Estimated by a model fitted to DFT

ML-predicted r²SCAN+rVV10 gives Cmc21 K2Se3(110) deposited on Ibam Ba2ZnAs2(110) a work per unit area to separate the interface into two free surfaces of 0.86 J m⁻².
ML-predicted r²SCAN+rVV10 predicts that R3m NiS(11-20) deposited on Cmcm YSi(010) has a work per unit area to separate the interface into two free surfaces of 2.46 J m⁻².
ML-predicted r²SCAN+rVV10 gives Fm-3m Al(110) deposited on Cc Cu2GeSe3(010) (remark: this method failed a lab check: work of separation) a work per unit area to separate the interface into two free surfaces of 1.25 J m⁻².
ML-predicted r²SCAN+rVV10 predicts that Pm-3n Mo3Si(100) on P3121 GeO2(01-11) (remark: this method failed a lab check: work of separation) has a work per unit area to separate the interface into two free surfaces of 2.78 J m⁻².
ML-predicted r²SCAN+rVV10 gives Pm-3m HfRu(100) deposited on R-3m BaTiF6(10-10) (remark: this method failed a lab check: work of separation) a work per unit area to separate the interface into two free surfaces of 1.29 J m⁻².
ML-predicted r²SCAN+rVV10 predicts that Fm-3m LuS(100) deposited on I4/mcm Fe2B(001) has a work per unit area to separate the interface into two free surfaces of 3.12 J m⁻².
ML-predicted r²SCAN+rVV10 predicts that Fm-3m NdTe(100) deposited on P4/nmm CaHBr(001) (remark: this method failed a lab check: work of separation) has a work per unit area to separate the interface into two free surfaces of 0.22 J m⁻².
ML-predicted r²SCAN+rVV10 gives Fddd TiSi2(111) deposited on R-3m Bi(01-12) a work per unit area to separate the interface into two free surfaces of 0.92 J m⁻².
ML-predicted r²SCAN+rVV10 predicts that P63mc CdSe(11-20) on Fm-3m Cs2ZrCl6(100) has a work per unit area to separate the interface into two free surfaces of 0.21 J m⁻².
ML-predicted r²SCAN+rVV10 gives P-6m2 NbN(10-10) deposited on Pnma Sb2Se3(101) (remark: this method failed a lab check: work of separation) a work per unit area to separate the interface into two free surfaces of 0.32 J m⁻².
ML-predicted r²SCAN+rVV10 predicts that Fm-3m Co(100) deposited on I4/mmm TiGa3(112) has a work per unit area to separate the interface into two free surfaces of 3.72 J m⁻².
ML-predicted r²SCAN+rVV10 predicts that Pnnm RuP2(010) deposited on Pnnm FeAs2(010) has a work per unit area to separate the interface into two free surfaces of 3.56 J m⁻².
ML-predicted r²SCAN+rVV10 gives Fm-3m Ir2P(111) deposited on P42/mnm MoO2(001) a work per unit area to separate the interface into two free surfaces of 2.02 J m⁻².
ML-predicted r²SCAN+rVV10 predicts that R-3c LaAlO3(11-20) deposited on Pnma CaTiO3(001) has a work per unit area to separate the interface into two free surfaces of 3.36 J m⁻².
ML-predicted r²SCAN+rVV10 predicts that Fd-3m LaRu2(111) on R-3m TlBiTe2(01-12) (remark: this method failed a lab check: work of separation) has a work per unit area to separate the interface into two free surfaces of 2.04 J m⁻².
ML-predicted r²SCAN+rVV10 gives P4mm PbTiO3(100) on F-43m BeTe(110) a work per unit area to separate the interface into two free surfaces of 0.63 J m⁻².
ML-predicted r²SCAN+rVV10 gives TiN(001) on top of O-ended delafossite-type PdCoO2(0001) (remark: this method has passed no lab check, and failed one on pairs that react) a reversible work per unit area to separate the interface into two free surfaces of 3.63 J m⁻².
ML-predicted r²SCAN+rVV10 gives Fm-3m K2SiF6(111) deposited on R-3m Ba3As2O8(0001) a work per unit area to separate the interface into two free surfaces of 0.65 J m⁻².
ML-predicted r²SCAN+rVV10 gives Rh(001) on top of orthorhombic perovskite-type YAlO3(010) (remark: this method failed a lab check: a work of adhesion's change between two substrates) a reversible work per unit area to separate the interface into two free surfaces of 2.38 J m⁻².
ML-predicted r²SCAN+rVV10 gives Pnma Cr3C(011) deposited on I4/mmm Sr3Ti2O7(001) (remark: this method failed a lab check: work of separation) a work per unit area to separate the interface into two free surfaces of 2.23 J m⁻².
ML-predicted r²SCAN+rVV10 predicts that P63/mmc Mg(0001) deposited on Fd-3m YRh2(100) has a work per unit area to separate the interface into two free surfaces of 2.48 J m⁻².
ML-predicted r²SCAN+rVV10 predicts that Cmc21 Si2N2O(100) on P-3m1 MgI2(0001) has a work per unit area to separate the interface into two free surfaces of 0.22 J m⁻².
ML-predicted r²SCAN+rVV10 gives R-3m LiPb(10-11) deposited on R-3m Y2C(10-14) a work per unit area to separate the interface into two free surfaces of 2.03 J m⁻².
ML-predicted r²SCAN+rVV10 predicts that Fm-3m Au(110) deposited on P-43m Cu3NbS4(110) (remark: this method failed a lab check: work of separation) has a work per unit area to separate the interface into two free surfaces of 1.09 J m⁻².